Surrogate-model predictions

Compound, Space group, System, Method, Remark, Result
θ-Al2O3, C2/m, C on Al's site next to S on O's site, ML-estimated HSE06, shallow levels aren't counted, -2/-3 charge-state transition energy above the VBM 6.43 eV
4H-SiC, P63mc, nearest-neighbour configuration of N occupying one C site and an interstitial Cr atom, ML-predicted HSE06, shallow levels aren't counted, (+3/+2) level measured from the valence band maximum 0.36 eV
polar orthorhombic HfO2, -, Ta on Hf's site next to interstitial Na, ML-predicted HSE06, shallow levels aren't counted, ε(+2/+1) − E_V 4.46 eV